Estimates, from a fitted model

props['Dy3S7Ta']['ML-estimated Young's modulus'] = '135 GPa'
Bi2Si0.93Ge0.07O5 has a room-temperature ML-estimated band-gap energy of 3.29 electron volts.
Update: Ga2O9Ti3 ML-estimated formation enthalpy is -2.85 eV per atom.
BLi2Mg3 -> ML-estimated characteristic Debye temperature: 370 K
IIRC the ML-estimated Debye characteristic temperature of Au0.07Pd0.93Te2 is around 223 K.
RT ML-estimated refractive index n of Rb0.18Ag0.82Cl: 1.80
pretty sure the ML-estimated index n of Zn0.97Mg0.014Ga0.001Fe0.009Ca0.006CO3 is 1.8
CaEuGe2O6; ML-estimated polycrystalline shear modulus; 43.0 gigapascals
Mg2Ge0.32Si0.68 has an ML-estimated thermal conductivity of 4.28 W/m·K at room temperature.
In2.4Bi0.6LuS6    ML-estimated bandgap    1.41 electronvolts
Importantly, the ML-estimated Vickers hardness of Al2GeSe6Sr is 4.4 GPa.
One useful number: Cs12I22SiZn3 has an ML-estimated formation enthalpy of -1.46 eV per atom.